Task: estimate the ML-r2SCAN+rVV10 result for LaRu$_{2}$(100) on top of SiO$_{2}$(101) [I$\bar{4}$2d] (remark: this method failed a lab check).
Answer: work of separation 2.77 J/m²

Q: What does ML-r2SCAN+rVV10 give for amorphous Pb52Si38Sb10 oxide (remark: a learned potential made the glass)?
A: The formation energy is -2.12 eV/atom.